{"compound": "TiRu(100) on top of rhombohedral Al₂O₃(112̄3), fit 2", "method": "ML-r2SCAN+rVV10 with HSE06 band edges", "remark": "this method failed a lab check", "n-type Schottky barrier [eV]": 3.6}
{"compound": "Im-3m Li(110) on Fd-3m MgAl2O4(100)", "method": "ML-r2SCAN+rVV10 with HSE06 band edges", "remark": "this method failed a lab check", "n-type Schottky barrier [eV]": 2.1}
{"compound": "Pm-3m ScPt3(100) on Cmcm SnSe(010)", "method": "ML-r2SCAN+rVV10 with HSE06 band edges", "remark": "this method failed a lab check", "n-type Schottky barrier [eV]": 0.0}
{"compound": "P63/mmc Tc(0001) on P42/mnm ZnSb2O6(101)", "method": "ML-r2SCAN+rVV10 with HSE06 band edges", "remark": "this method failed a lab check", "n-type Schottky barrier [eV]": -0.3}
{"compound": "ZrSiS(001) on top of CrGeTe₃(0001)", "method": "ML-r2SCAN+rVV10 with HSE06 band edges", "remark": "this method failed a lab check", "n-type Schottky barrier [eV]": 0.3}
{"compound": "δ-NbN(100) on top of PbTi₃O₇(100)", "method": "ML-r2SCAN+rVV10 with HSE06 band edges", "remark": "this method failed a lab check", "n-type Schottky barrier [eV]": 0.5}
{"compound": "Pm-3m NdZn(100) on P4/nmm BiOF(001)", "method": "ML-r2SCAN+rVV10 with HSE06 band edges", "remark": "this method failed a lab check; 4f levels left out", "n-type Schottky barrier [eV]": 0.7}
{"compound": "Mo(111) on top of cubic ZnS(110)", "method": "ML-r2SCAN+rVV10 with HSE06 band edges", "remark": "this method failed a lab check", "n-type Schottky barrier [eV]": 1.2}
{"compound": "P63/mmc Hf(10-10) on I-42m Cu2ZnGeS4(103)", "method": "ML-r2SCAN+rVV10 with HSE06 band edges", "remark": "this method failed a lab check", "n-type Schottky barrier [eV]": 0.7}
{"compound": "Cr₃C₂(001) on top of Ag₂BaGeS₄(001)", "method": "ML-r2SCAN+rVV10 with HSE06 band edges", "remark": "this method failed a lab check", "n-type Schottky barrier [eV]": 0.7}
{"compound": "Nb₃Au(111) on top of PbTi₃O₇(001)", "method": "ML-r2SCAN+rVV10 with HSE06 band edges", "remark": "this method failed a lab check", "n-type Schottky barrier [eV]": 0.5}
{"compound": "Imm2 Cu2SnTe3(121) on R-3c AlF3(10-14)", "method": "ML-r2SCAN+rVV10 with HSE06 band edges", "remark": "this method failed a lab check", "n-type Schottky barrier [eV]": 2.9}
{"compound": "NbSb₂(001) on top of BeSiN₂(010), fit 2", "method": "ML-r2SCAN+rVV10 with HSE06 band edges", "remark": "this method failed a lab check", "n-type Schottky barrier [eV]": 3.3}
{"compound": "Pnma Ni3B(001) on R-3c NdAlO3(10-14), fit 3", "method": "ML-r2SCAN+rVV10 with HSE06 band edges", "remark": "this method failed a lab check; 4f levels left out", "n-type Schottky barrier [eV]": 1.9}
{"compound": "TaP(001) on top of Cu₂CdSnTe₄(101)", "method": "ML-r2SCAN+rVV10 with HSE06 band edges", "remark": "this method failed a lab check", "n-type Schottky barrier [eV]": 0.2}
{"compound": "TiN(100) on top of tetragonal HfO₂(001)", "method": "ML-r2SCAN+rVV10 with HSE06 band edges", "remark": "this method failed a lab check", "n-type Schottky barrier [eV]": 1.2}
{"compound": "TaO₂(100) on top of Mg₄Nb₂O₉(0001)", "method": "ML-r2SCAN+rVV10 with HSE06 band edges", "remark": "this method failed a lab check", "n-type Schottky barrier [eV]": 2.5}
{"compound": "YSb(100) on top of MgF₂(110)", "method": "ML-r2SCAN+rVV10 with HSE06 band edges", "remark": "this method failed a lab check", "n-type Schottky barrier [eV]": 2.2}
{"compound": "Ca(111) on top of In₆WO₁₂(112̄0)", "method": "ML-r2SCAN+rVV10 with HSE06 band edges", "remark": "this method failed a lab check", "n-type Schottky barrier [eV]": -0.2}
{"compound": "R-3m Bi(0001) on Fm-3m BaS(100)", "method": "ML-r2SCAN+rVV10 with HSE06 band edges", "remark": "this method failed a lab check", "n-type Schottky barrier [eV]": 1.5}
{"compound": "TaGe₂(101̄0) on top of ScAlN₂(010) [wurtzite (10-10)]", "method": "ML-r2SCAN+rVV10 with HSE06 band edges", "remark": "this method failed a lab check", "n-type Schottky barrier [eV]": 1.8}
{"compound": "SrSn(010) on top of Cu₂ZnSiTe₄(001)", "method": "ML-r2SCAN+rVV10 with HSE06 band edges", "remark": "this method failed a lab check", "n-type Schottky barrier [eV]": 0.2}
{"compound": "Ac(100) on top of LiH(100)", "method": "ML-r2SCAN+rVV10 with HSE06 band edges", "remark": "this method failed a lab check", "n-type Schottky barrier [eV]": 0.9}
{"compound": "Ti₂GaC(0001) on top of BaWO₄(001)", "method": "ML-r2SCAN+rVV10 with HSE06 band edges", "remark": "this method failed a lab check", "n-type Schottky barrier [eV]": 1.0}
{"compound": "Nb₅Se₄(110) on top of TeO₃(112̄0)", "method": "ML-r2SCAN+rVV10 with HSE06 band edges", "remark": "this method failed a lab check", "n-type Schottky barrier [eV]": -0.2}
{"compound": "PaN(100) on top of AgCu₂PS₄(010)", "method": "ML-r2SCAN+rVV10 with HSE06 band edges", "remark": "this method failed a lab check", "n-type Schottky barrier [eV]": 1.5}
{"compound": "P63/mmc Ru(10-11) on P41212 TeO2(101)", "method": "ML-r2SCAN+rVV10 with HSE06 band edges", "remark": "this method failed a lab check", "n-type Schottky barrier [eV]": 1.9}
{"compound": "TaN(101̄0) (P6̄m2) on top of CrBr₃(0001)", "method": "ML-r2SCAN+rVV10 with HSE06 band edges", "remark": "this method failed a lab check", "n-type Schottky barrier [eV]": 1.2}
{"compound": "PtSb(101̄0) on top of CaTa₄O₁₁(101̄2)", "method": "ML-r2SCAN+rVV10 with HSE06 band edges", "remark": "this method failed a lab check", "n-type Schottky barrier [eV]": 1.8}
{"compound": "TaSi₂(101̄0) on top of SrSnO₃(001)", "method": "ML-r2SCAN+rVV10 with HSE06 band edges", "remark": "this method failed a lab check", "n-type Schottky barrier [eV]": 0.0}
{"compound": "NbB(010) on top of tetragonal GeO₂(100)", "method": "ML-r2SCAN+rVV10 with HSE06 band edges", "remark": "this method failed a lab check", "n-type Schottky barrier [eV]": 0.0}
{"compound": "Co₂MnSn(100) on top of BeTe(100)", "method": "ML-r2SCAN+rVV10 with HSE06 band edges", "remark": "this method failed a lab check", "n-type Schottky barrier [eV]": 1.8}